Approximate values from a learned model for possibly hypothetical materials (not simulated directly)

ML-HSE06 predicts that N on S's site in Tl2Cd3Hg6S10 [Pmmm] (remark: further charges may be stable) has a (0/−1) defect level above the top of the valence band of 0.55 eV. ML-HSE06 gives S vacancy in MgS [P63mc] (remark: further charges may be stable) a (0/−1) defect level above the top of the valence band of 4.57 eV. ML-HSE06 gives antisite tin on the nitrogen sublattice in SnCa4N4 [P21/c, No. 14] (remark: further charges may be stable) a (0/−1) defect level above the top of the valence band of 1.63 eV. ML-r2SCAN with HSE06 band edges predicts that a substitutional magnesium impurity at the aluminum site in AlZn2CuSe4 [I-42m, No. 121] (remark: further charges may be stable) has a (0/−1) defect level above the top of the valence band of 0.17 eV. ML-r2SCAN with HSE06 band edges predicts that a substitutional scandium impurity at the calcium site in brownmillerite C2A (remark: further charges may be stable) has a (0/−1) defect level above the top of the valence band of 5.13 eV. ML-r2SCAN with HSE06 band edges gives a substitutional nitrogen impurity at the tellurium site in Be4Te3Se [P-4m2, No. 115] (remark: further charges may be stable) a (0/−1) defect level above the top of the valence band of 0.09 eV. ML-HSE06 predicts that antisite magnesium on the selenium sublattice in Pb2Pt2Mg15Se15S6 [C2, No. 5] (remark: further charges may be stable) has a (0/−1) defect level above the top of the valence band of 1.58 eV. ML-DD-RSH-CAM gives a substitutional carbon impurity at the bismuth site in Bi2AgSe3Br [P21/m, No. 11] (remark: further charges may be stable) a (0/−1) defect level above the top of the valence band of 0.17 eV.